Neither calculated nor measured, every value below is a machine-learned model's estimate of what the named method would find. Some random noise has been added.

Estimated E_bind for neutral pair from neutral constituents (> 0 is attractive) for a Ni–Ag defect pair (Ni_i–Ag_Si) in zinc blende Si0.5Ge0.5 (ordered mixed crystal) (ML-estimated HSE06): 1.6 eV.
Our ML-estimated HSE06 estimate of the interstitial binding energy (relative to the existing neutral cluster and a distant neutral interstitial, positive if bound) for a single molybdenum interstitial attached to a cluster of one Al substituted next to a vacancy in elemental silicon-I is about 2.4 eV.
At the ML-estimated HSE06 level, the binding energy of the complex (neutral defects, isolated defects minus complex) for the complex formed by bismuth incorporated on the aluminum sublattice and the platinum interstitial in alpha-Al₂O₃ (R-3c) is 2.11 eV.
In ML-estimated r2SCAN, the impurity-modified work of separation associated with an overlayer of Ag(111) on Nb2O5(111) (B-type pentoxide structure) with 7.9 atoms/nm² of boron at the buried interface (remark: not checked against measurements) is about 0.8 J/m².
Estimated total complex binding energy (summed formation energies of the neutral constituents minus that of the neutral cluster) for the vacancy-centred Mg3InV cluster in Si (silicon) (ML-estimated HSE06): about 6.5 eV.
If ML-estimated r2SCAN is used for Nb(110) on Ta2C(01-11) (anti-CdI2 structure) with 0.75 ML of aluminum between them (remark: not checked against measurements), the resulting work of separation (relaxed separated slabs minus the joined interface, per unit area, with the impurity on its preferred side) is about 3.2 J/m².
Question: For the Co(0001)/In2O3(11-20) (corundum structure) stack with oxygen at a coverage of 0.14 ML between the layers (remark: not checked against measurements), what is the relaxed separation work (lower of the values for leaving the impurity on the film or on the substrate) in ML-estimated r2SCAN? Answer: about 1.6 J/m².
With exchange and correlation described by ML-estimated r2SCAN, the segregation energy (negative when the best interface site is more stable than a site inside the semiconductor) for the ZrNi3 (relaxed from COD 1523228)/Si(001) heterointerface hosting a substitutional indium atom (remark: an idealized interface) is -1.4 eV.
Evaluating the binding energy E_b (neutral defects, energy released on pairing) for Ag(Ge)–Zr(i) in zinc-blende Si0.5Ge0.5 (modeled as an ordered alloy) with ML-estimated HSE06 gives 2.3 eV.
The segregation energy for the Tl/Ge(111) interface with one zirconium atom in an interstitial position (remark: an idealized interface), according to ML-estimated r2SCAN, is about -1.9 eV.
The predicted complex binding energy for neutral pair from neutral constituents (> 0 is attractive) for Y on Ge's site next to interstitial Na in zinc-blende SiGe (F-43m, an ordered alloy), using ML-estimated HSE06, is about 2.0 eV.
As for a defect pair of Fe in an interstitial position and a substitutional N dopant in Si, the pair binding energy for neutral pair from neutral constituents (positive means attraction) with ML-estimated HSE06 comes out at about 2.03 eV.
When Br at the O position neighboring interstitial F in cubic In2O3 is treated with ML-estimated HSE06, the binding energy (positive if they attract) (between neutral defects) is about 2.14 eV.
ML-estimated HSE06 binding energy for neutral defects (positive if bound) for Sb incorporated on the Ge sublattice adjacent to Zn incorporated on the Ge sublattice in zinc-blende Si0.5Ge0.5 (F-43m, ordered mixed crystal): about 1.36 eV.
Our ML-estimated HSE06 estimate of the interstitial binding energy (relative to the existing neutral cluster and a distant neutral interstitial, positive if bound) for interstitial platinum held at a vacancy decorated with three B on adjacent substitutional sites in diamond-cubic Ge (Fd-3m) is about 3.8 eV.
In the case of interstitial hafnium at the interface of SiGe(001) with an overlayer of CaGe (remark: an idealized interface), the best-site segregation energy from ML-estimated r2SCAN is about -1.89 eV.
ML-estimated HSE06 puts the binding energy (neutral defects, energy released on pairing) for the vacancy-C pair (VS–CMo) in 2H-MoS₂ (P6₃/mmc) at about 1.82 eV.
The ML-estimated HSE06 data give the pairing energy (neutral defects, energy cost of separating the pair) for the (Au(i)–P(O)) defect complex in rhombohedral lanthanum aluminum oxide (No. 167) as 1.8 eV.
